Neural-network predictions for real and hypothetical materials

Crystal; Method; Remark; Work of separation (WoS) [J m⁻²]
Al(110) (Fm3̄m)/ZrMo₂O₈(201̄) (C2/c); ML-r²SCAN+rVV10; this method failed a lab check; 1.70
CsF(100) (Fm3̄m)/Ti₂InN(0001) (P6₃/mmc); ML-r²SCAN+rVV10; this method failed a lab check; 0.93
Cmcm ZrSi2(010) on F-43m AlAs(110); ML-r²SCAN+rVV10; this method failed a lab check; 1.85
Pnma LaYO3(100) on P212121 As2O5(100), fit 2; ML-r²SCAN+rVV10; this method failed a lab check; 1.84
ScAlN₂(010) (Pmc2₁) [wurtzite (10-10)]/BaSrTi₂O₆(110) (I4mm) [perovskite (100)]; ML-r²SCAN+rVV10; this method failed a lab check; 2.35
P63/mmc Mg(0001) on I41/a BaAu2O4(110); ML-r²SCAN+rVV10; this method failed a lab check; 4.73
P42/mnm FeF2(101) on P4/nmm PbClF(001); ML-r²SCAN+rVV10; this method failed a lab check; 0.61
SrV₂O₆(001) (Pnma)/GdOF(0001) (R3̄m); ML-r²SCAN+rVV10; this method failed a lab check; 0.68
Pm-3m BaMoO3(100) on P-3m1 La2O2Se(0001), fit 2; ML-r²SCAN+rVV10; this method failed a lab check; 1.52
P42/mnm SnO2(101) on I41/amd HfSiO4(100); ML-r²SCAN+rVV10; this method failed a lab check; 1.96
Sb₂Se₃(100) (Pnma)/CaB₂O₄(001) (Pbcn); ML-r²SCAN+rVV10; this method failed a lab check; 0.25
P63/mmc Cr2AlC(0001) on P-4m2 AlGaAs2(112) [zincblende (110)]; ML-r²SCAN+rVV10; this method failed a lab check; 3.03